Machine-learning estimates, not calculations

We ran estimated HSE on a pair made of a Mn-on-C substitution and a vanadium-on-Si substitution in 4H-SiC (No. 186) (remark: shallow levels aren't counted) and found that its (+/2+) CTL above the VBM is 0.87 eV.
When a nearest-neighbor pair of a Li atom at an interstitial site and Ta substituting for Hf in monoclinic HfO2 (P21/c) is calculated with ML-estimated HSE06 (remark: shallow levels aren't counted), the thermodynamic charge transition level (+2/+1) from the valence band is 4.24 eV.